Surrogate-model predictions for known or invented materials

Formula; Space group; Case; Functional; Remark; Result
Zr16Pd3Sc4; P4/mmm, no. 123; -; ML-r2SCAN meta-GGA; -; predicted E_g 0.00 eV
V(110) on LaGaO3(120) (orthorhombic perovskite structure); -; -; ML-r2SCAN+rVV10 with HSE06 band edges; -; n-SBH 1.62 eV
Ga4PtPd3Ba2; Cmcm, no. 63; -; ML-r2SCAN meta-GGA; -; bulk modulus B_0 75 GPa
TiFe2; P-3m1; (12-31) surface; ML-r2SCAN meta-GGA; -; electron work function 3.85 eV
Ni2Mg5O7(1 1 0) surface; Cmc21, no. 36; -; ML-r2SCAN meta-GGA; -; IP 4.38 eV
TcCo3Zr2; R-3m, no. 166; -; ML-r2SCAN meta-GGA; -; G 59 GPa
SbB2CO6; I41, no. 80; -; ML-r2SCAN meta-GGA; -; static dielectric constant ε_0 10.8
CsTaO3; Pnma; -; ML-PBE0; -; formation enthalpy -2.67 eV per atom
Rb2InI5; I4mm; -; ML-r2SCAN+rVV10; -; formation enthalpy -1.17 eV per atom
Ca2OSe; Pnma; at 300 K; ML-r2SCAN meta-GGA; -; isotopically pure lattice thermal conductivity 3.6 W/m·K
Y2Cu3PW3S9; Cmce; -; ML-r2SCAN meta-GGA; -; static dielectric constant ε_0 14.0
HoK2TeICl8(0 1 1) surface; P21/m, no. 11; -; ML-r2SCAN+rVV10; 4f levels left out; IP 6.83 eV
amorphous Co60Fe31Hf9; -; -; ML-r2SCAN meta-GGA; a learned potential made the glass; volumetric mass density 9.40 g/cm^3
NaLi3V12O8; R-3m; (0001) surface; ML-r2SCAN+U; -; surface formation energy 0.71 J/m²
monolayer ZrSe2 on Td-WTe2; -; -; ML-r2SCAN+rVV10; -; unrelaxed interfacial cleavage energy 0.27 J/m²
cubic KZnF3(110) on top of cubic antiperovskite Ca3PN(100); -; -; ML-r2SCAN+rVV10; this method failed a lab check; interfacial work of separation 1.31 J/m²
SnAl2MgO5; Pca21, no. 29; -; ML-r2SCAN+rVV10; -; formation enthalpy -2.78 eV per atom
Sc2Ca2O5; Ima2, no. 46; -; ML-r2SCAN meta-GGA; -; electron effective mass m* 1.12 m0
InP0.1875As0.8125/GaP0.875As0.125 heterojunction on a (001) InP substrate; -; -; ML-HSE06+SOC; this method failed a lab check; barrier height for electrons going from the first layer to the second layer 0.43 eV
La (lanthanum); P63/mmc, no. 194; dilute Ti solute; ML-r2SCAN meta-GGA; -; ΔH_sol (elemental solute reference) 0.84 eV
BeSi2O5; I-42d, no. 122; -; ML-r2SCAN meta-GGA; without LO-TO splitting; highest Γ-point phonon frequency 1179 cm-1
In3LiCs2Te6; C2/c, no. 15; -; ML-r2SCAN+rVV10; -; bulk modulus B_0 18.9 GPa
BaLu2O4; Cmcm; -; ML-PBE0; -; static dielectric constant ε_0 19.4
BeP2O6 (beryllium metaphosphate); P-1, no. 2; -; ML-HSE06 hybrid DFT; -; electronic contribution to the dielectric constant 2.37
Sr(111) coating on BeAl2O4(100) (olivine structure); -; -; ML-r2SCAN+rVV10 with HSE06 band edges; -; n-SBH 3.60 eV
InTl7O12(10-11) surface; P3m1, no. 156; -; ML-DFT (PBEsol); -; surface formation energy 0.74 J/m²
ZnTl2Al6Na9; C2/m, no. 12; -; ML-DFT (PBEsol); -; G 14.6 GPa
BaGe6; Cmcm; -; ML-r2SCAN meta-GGA; -; electron-phonon resistivity at 300 K 40.9 μΩ cm
Ca2CuO6H6; P21/c, no. 14; -; ML-r2SCAN+U; without LO-TO splitting; highest Γ-point phonon frequency 3775 cm-1
Cs2PuO4; I4/mmm; -; ML-r2SCAN+U and HSE06; -; static dielectric constant ε_0 11.4
Cu7CaSr2Si2; P-3m1, no. 164; -; ML-r2SCAN meta-GGA; -; plasma frequency ω_p 4.08 eV
AgBaNaSiTe4(1 0 0) surface; I-4, no. 82; -; ML-r2SCAN meta-GGA; -; IP 5.20 eV